These calculated values have been blurred a little, so none is exact.

Q: What is the approximate HSE binding energy of the complex (neutral pair from neutral constituents, positive means attraction) for the complex formed by Si-site As and Si-site Mg (As_Si–Mg_Si) in 4H-silicon carbide (No. 186)? A: about 3.41 eV.
We report the approximate r²SCAN metastable (3+/2+) level relative to the valence band maximum for the complex formed by Al-site Ga and O-site N (Ga_Al–N_O) in θ-alumina as -0.36 eV.
The (2+/+) level relative to the valence band maximum for the complex formed by O-site F and a vacant O site (F_O–Va_O) in rhombohedral lanthanum aluminate (No. 167), according to approximate PBE0, is 4.01 eV.
In this work, the E_rel (Ga site, In0.5Ga0.5P interior, main interface site = 0) for Ge substituting for Al, Ga or In at the In0.5Al0.5P/In0.5Ga0.5P(001) interface (1.55×10¹⁴ cm⁻²) at the approximate r²SCAN level is about 0.05 eV.
The predicted Schottky barrier height for holes for Fm-3m Co2MnSi(110) on P-43m Cu3TaS4(110) (remark: this method failed a lab check: a barrier's change between two metals on one substrate), using approximate r²SCAN+rVV10 with HSE06 band edges, is about 1.4 eV.
Density functional theory with approximate HSE puts the binding energy of the complex (neutral pair from neutral constituents, positive means attraction) for the complex formed by O-site C and Hf-site Y (C_O–Y_Hf) in monoclinic hafnium oxide at 3.2 eV.
Method: approximate r²SCAN; property: interfacial segregation energy (Si bulk reference); structure: C in place of Ge or Si at the interface of Si0.5Ge0.5 on Si(001) (1.69×10¹⁴ per cm²) (remark: the alloy is an ordered stand-in); value: -0.08 eV.
The approximate HSE functional places the binding energy of the complex (Hf_Al^{0} + S_N^{0} → (Hf_Al-S_N)^{0}, positive means attraction) for the complex formed by Al-site Hf and N-site S (Hf_Al–S_N) in w-aluminum nitride at about 0.54 eV.
